Estimates for ideal, clean interfaces

{"compound": "cubic ScAl3(111)/cubic YB6(111) junction", "method": "ML-r2SCAN+rVV10", "work of separation per unit area [J m-2]": 2.98}
{"compound": "hexagonal Be(0001)/full-Heusler Co2MnSn(110) junction", "method": "ML-r2SCAN+rVV10", "work of separation per unit area [J m-2]": 3.36}